Machine-learning estimates, not calculations

ML-estimated r2SCAN+rVV10 predicts that P4/mmm MnIr(110) on Fd-3m Fe3O4(100) has a work of separation (WoS) of 2.77 J/m².